Throughout this document, values are a machine-learned model's estimates of what the named functional would produce, not calculations or measurements. Some random noise has been added.

For the best-site segregation energy of one Ru atom in an interstitial position at the plane of contact between CuSe₂ and Si(100) (remark: an idealized interface), ML-predicted DFT (r2SCAN) yields -0.92 eV.
For the pairing energy for neutral defects (energy cost of separating the pair) for a pair made of a carbon atom occupying an arsenic lattice site and the chlorine interstitial in cubic BAs, the ML-predicted hybrid DFT (HSE06) value is 2.38 eV.
For Bi substituting for Si in the interfacial region of Sr/Si(110) (remark: an idealized interface), the segregation energy (minimum dopant energy over interface sites minus its energy within the semiconductor) expected from ML-predicted DFT (r2SCAN) is about -2.3 eV.
For the TiNi/SiGe(110) heterointerface hosting one Sn atom in place of a host Si atom (remark: an idealized interface), we find the ML-predicted DFT (r2SCAN) best-site segregation energy to be -0.1 eV.
Note on a Ti–Nb defect pair (Tiᵢ–Nbᵢ) in C (Fd-3m): binding energy Eb for neutral defects (positive if bound) with ML-predicted hybrid DFT (HSE06) is 5.89 eV.
As for a vacancy with one Ga and three Al on neighbouring lattice sites in Ge (remark: all defects neutral), the total cluster binding energy with ML-predicted hybrid DFT (HSE06) comes out at 2.13 eV.
For an interstitial Al atom at the interface between a-HfO₂ and Ge(100) (remark: an idealized interface; a learned potential made the glass), the ML-predicted DFT (r2SCAN) interface segregation energy is about -5.8 eV.
The ML-predicted hybrid DFT (HSE06) value of the binding energy (positive if they attract) (between neutral defects) for the (Au_i + Mg_Ge) complex in zinc blende SiGe (chemically ordered alloy) is 3.21 eV.
For a Bi(N)-P(N) pair in β-silicon nitride (No. 176), the ML-predicted hybrid DFT (HSE06) complex binding energy for neutral pair from neutral constituents (energy released on pairing) is 1.8 eV.
In this work, the interfacial work of separation (both surfaces relaxed, impurity retained by the one that binds it more strongly) for Rh(001) deposited over Cl at a dose of 1.3e15 cm^-2 on Ga₂O₃(112̄0) (corundum type) (remark: not checked against measurements) at the ML-predicted DFT (r2SCAN) level is 0.2 J/m^2.
When one Nb atom in an interstitial position at the plane of contact between Pd₂Ge and SiGe(100) (remark: an idealized interface) is treated with ML-predicted DFT (r2SCAN), the segregation energy (best interface site versus semiconductor bulk, negative values favour pile-up) is about -1.52 eV.
In ML-predicted DFT (r2SCAN), the work of separation associated with the Sb(0001)/C-terminated ζ-Fe2N-type W₂C(110) junction incorporating P at a dose of 2.5e14 cm^-2 (remark: not checked against measurements) is 0.6 J/m^2.
At the ML-predicted DFT (r2SCAN) level, the separation energy per unit area (after relaxation, impurity kept on the side that minimizes the energy) for the Os(0001)/Fe2P-type Pd₂Si(112̄1) junction incorporating N at 0.88 monolayer coverage (remark: not checked against measurements) is 2.2 J/m^2.
[ML-predicted DFT (r2SCAN)] The work of adhesion (energy per area to part the interface into relaxed surfaces, leaving the impurity where the energy is lower) for Os(0001) bonded to fluorite-type PbF₂(110) with O at an areal density of 7.1 nm^-2 in between (remark: not checked against measurements) is 0.08 J/m^2.
The film-substrate work of separation (including relaxation, with the impurity remaining on the surface where it is more stable) for the Ce(111)/TiSi₂(111) (C54 type) interface after the addition of Cl impurities at 8.9e14 cm⁻² (remark: not checked against measurements), according to ML-predicted DFT (r2SCAN), is about 0.7 J/m^2.
Entry for Ru(0001) on Zr-terminated orthorhombic perovskite-type CaZrO₃(010) with N at an areal density of 7.3 nm^-2 where the two meet (remark: not checked against measurements): ML-predicted DFT (r2SCAN) work of separation after relaxation = about 0.6 J/m^2.
Q: What is the ML-predicted hybrid DFT (HSE06) interstitial-to-cluster binding energy for an interstitial Pt atom trapped by a monovacancy with one B substituted in its first shell in diamond cubic silicon (Fd-3m) (remark: all defects neutral)? A: 5.1 eV.
